Surrogate-model predictions

| crystal | functional | separation work [J m-2] |
|---|---|---|
| R-3m LiCoO2(10-14) on I4/mcm AgAuF4(100) | estimated r2SCAN+rVV10 | 1.15 |
| C15 ZrW₂(100) with a CsCl-type HoHg(110) overlayer | estimated r2SCAN+rVV10 | 3.27 |